None of the values below was calculated or measured; each is a machine-learned estimate of what the named method would yield. Some random noise has been added.

Applied to one Li atom in an interstitial position held at a monovacancy with three In substituted in its first shell in Si, ML-estimated HSE06 gives the trapping energy (energy released when the neutral cluster binds one more neutral interstitial) as 1.1 eV.
For the binding energy (positive if they attract) (between neutral defects) for Br on Si's site next to Mg on Si's site in zinc-blende SiGe (F-43m, an ordered alloy), the ML-estimated HSE06 value is 1.2 eV.
If ML-estimated HSE06 is used for the Ga2V cluster in diamond cubic elemental silicon (Fd-3m, no. 227) after capturing one Mo atom in an interstitial position, the resulting trap binding energy (last interstitial only, all species neutral, positive if trapped) is 2.0 eV.
For a system consisting of a single Co interstitial trapped by a vacancy whose nearest neighbours include four Mg in Si, the ML-estimated HSE06 capture energy (drop in energy on adding one neutral interstitial to the neutral cluster) is about 2.6 eV.
For the complex formed by a substitutional Ta atom and Pt at an interstitial site (Ta_Si–Pt_i) in Si-I, the binding energy (positive if they attract) (between neutral defects) at the ML-estimated HSE06 level of theory is about 2.9 eV.
For a Ba–Pd defect pair (Ba_Ge–Pd_Si) in zinc-blende Si₀.₅Ge₀.₅ (chemically ordered alloy), ML-estimated HSE06 gives the pair binding energy for neutral pair from neutral constituents (positive if bound) as about 2.13 eV.
Using ML-estimated HSE06, we find that the pair binding energy (energy cost of separating the pair) for neutral defects for the Ti-Si pair (TiGe–SiGe) in Ge is 0.16 eV.
For a dopant-vacancy complex of composition N2Mg2V in Ge, we find the ML-estimated HSE06 total binding energy (energy released on assembling the neutral cluster from isolated neutral defects) to be 4.4 eV.
Density functional theory with ML-estimated HSE06 puts the binding energy (positive if they attract) (between neutral defects) for S on Si's site next to interstitial Co in diamond cubic Si (Fd-3m) at 1.3 eV.
Based on ML-estimated HSE06, the interstitial trapping energy for the defect in Ge made by adding one Mo atom in an interstitial position to a vacancy with two As on neighbouring lattice sites (remark: all defects neutral) is estimated at 2.96 eV.
With exchange and correlation described by ML-estimated HSE06, the binding energy of the added interstitial for a monovacancy with one Zn substituted in its first shell in diamond cubic Si (Fd-3m) after capturing the Al interstitial (remark: all defects neutral) is 4.9 eV.
The short answer is that the ML-estimated HSE06 binding energy (positive if they attract) (between neutral defects) for interstitial B next to interstitial Ta in diamond cubic Si (Fd-3m) is 1.9 eV.
With the ML-estimated HSE06 functional, the binding energy (positive if they attract) (between neutral defects) for the Sb_Ge–Pt_Ge pair in zinc blende SiGe (an ordered alloy) works out to 1.1 eV.
The binding energy (positive if they attract) (between neutral defects) obtained with ML-estimated HSE06 for interstitial B next to interstitial W in diamond-cubic Ge (Fd-3m) is 1.72 eV.
The ML-estimated HSE06 pair binding energy for neutral pair from neutral constituents (positive means attraction) for Pt(Si)-Li(Si) in elemental silicon is about 1.1 eV.
